Machine-learning estimates, not calculations

P4/mcc NbTe4(100) on R-3m KTbS2(0001) was studied in surrogate r2SCAN+rVV10 (remark: this method failed a lab check: work of separation), where its work of separation equals 0.31 J/m².
F-43m BAs(110) on Fddd Ag2SO4(011) was studied in surrogate r2SCAN+rVV10, where its work of separation equals 1.19 J/m².
Cu3Au(111)/C(0001) (graphite structure) was studied in surrogate r2SCAN+rVV10 (remark: this method failed its lab check), where its work of separation equals 0.41 J/m².
Within surrogate r2SCAN+rVV10, PtSe2(0001) (P-3m1) deposited on YCo5(0001) (P6/mmm) is found to have a work of separation of 1.98 J/m².
TaSe3(10-1) (P21/m) deposited on PtTe(0001) (R-3m) was studied in surrogate r2SCAN+rVV10, where its work of separation equals 0.32 J/m².
P6222 CrSi2(10-10) on Pca21 ZrO2(110) was studied in surrogate r2SCAN+rVV10, where its work of separation equals 2.15 J/m².
Within surrogate r2SCAN+rVV10, LuPd(110) (Pm-3m) deposited on Yb3Si5(10-11) (P-62m) is found to have a work of separation of 2.35 J/m².
Within surrogate r2SCAN+rVV10, TiN(100) (Fm-3m) deposited on CaAgAs(10-10) (P-62m) (remark: this method failed a lab check: work of separation) is found to have a work of separation of 1.11 J/m².